Estimates for ideal, clean interfaces

| Formula | Theory | Remark | Ideal work of separation [J/m^2] |
|---|---|---|---|
| ScPdSb(110)/PbSe(100) interface | surrogate r²SCAN+rVV10 | - | 1.23 |
| ZrSi(010)/cubic GaN(110) interface | surrogate r²SCAN+rVV10 | this method failed a lab check: work of separation | 1.82 |
| NbAs₂(101̄)/SrMg₂As₂(101̄1) interface | surrogate r²SCAN+rVV10 | this method failed a lab check: work of separation | 0.65 |
| Pb(111) on SrF2(110) (fluorite structure) | surrogate r²SCAN+rVV10 | this method failed a lab check: a work of adhesion's change between two substrates | 0.33 |
| MgCu₂(100)/NbSe₂(0001) interface | surrogate r²SCAN+rVV10 | - | 1.55 |
| Zr₅Al₃C(0001)/BaMg₂Bi₂(0001) interface | surrogate r²SCAN+rVV10 | this method failed a lab check: work of separation | 2.36 |
| YB₆(111)/V₂AlC(0001) interface | surrogate r²SCAN+rVV10 | - | 4.44 |
| BaPd(010)/Rb₂CaH₄(001) interface | surrogate r²SCAN+rVV10 | this method failed a lab check: work of separation | 0.57 |
| Rh(111)/tetragonal zirconia-structured ZrO₂(001) | surrogate r²SCAN+rVV10 | this method failed a lab check: a work of adhesion's change between two substrates | 1.5 |
| InAs(100)/KBiS₂(101̄4) interface | surrogate r²SCAN+rVV10 | - | 0.68 |
| Ca₃SiO(100)/SrGa₄O₇(001) interface | surrogate r²SCAN+rVV10 | - | 2.17 |
| HfGe₂(010)/Ta₂O₅(110) interface | surrogate r²SCAN+rVV10 | this method failed a lab check: work of separation | 1.67 |
| TiB₂(101̄2)/PbZrO₃(001) interface | surrogate r²SCAN+rVV10 | this method failed a lab check: work of separation | 2.55 |
| Fm-3m Pd(111) on P-3m1 SrZn2As2(0001) | surrogate r²SCAN+rVV10 | this method failed a lab check: work of separation | 2.26 |
| Cr₂AlC(0001)/ZrNi₃(101̄0) interface | surrogate r²SCAN+rVV10 | - | 5.07 |
| VN(100)/hexagonal ZnS(101̄0) interface | surrogate r²SCAN+rVV10 | this method failed a lab check: work of separation | 0.6 |